Predictions of a model fitted to DFT for materials that may not exist.

Within ML-HSE06, Al_{Sn} in SrSn7N10 (Pc, monoclinic) (remark: further charges may be stable) is found to have a transition level above valence band (0/-1) of 0.52 eV.
Within ML-r2SCAN with HSE06 band edges, Mg_{Y} in Y2W3O12 (Pbcn, orthorhombic) (remark: further charges may be stable) is found to have a transition level above valence band (0/-1) of 1.61 eV.
Ga on P's site in PtSi3P2 (P1) was studied in ML-HSE06 (remark: further charges may be stable), where its transition level above valence band (0/-1) equals 0.21 eV.
Within ML-HSE06, O vacancy in La2SiO5 (C2/c) (remark: further charges may be stable) is found to have a transition level above valence band (0/-1) of 5.87 eV.